Machine-learning estimates, not calculations

| Formula | Case | Functional | Migration barrier [eV] |
|---|---|---|---|
| zinc blende ZnSe | interstitial Sb (Sb_{i}) diffusion, charge state +1 | estimated DFT (r2SCAN) | 0.73 |